According to ML-DFT-r2SCAN, LaMgAgSc [F4̄3m] has an interband contribution to ε_2 at 2 eV of 13.6.

At the ML-DFT-r2SCAN level, LaMgFe [P6̄m2] shows a minimum unscreened plasma energy over polarizations of 1.89 eV.

According to ML-DFT-r2SCAN, BaRhZnAl [P2/c] has a reflectance at the dip of 44.3 %.

According to ML-DFT-r2SCAN, K2ZnP4O12 [I-4] (at 300 K) has a lattice contribution to the thermal conductivity with 100 nm grains of 1.00 W/(m·K).

According to ML-DFT-r2SCAN, Mn₆Nb₁₈Zn₃GaW₄ [I4̄2m] has a bulk modulus of 163 GPa.

At the ML-DFT-r2SCAN level, ZrPtAg [I4mm] shows a Fermi-level density of states of 0.367 per eV per atom.

According to ML-DFT-r2SCAN, Cr4HgF12 [Immm] has a density of states at the Fermi level with spin-orbit coupling of 0.142 per eV per atom.

According to ML-r²SCAN shifted to the HSE06 gap, Tb2CuB8O16 [P21/c] has an Abbe number of 80.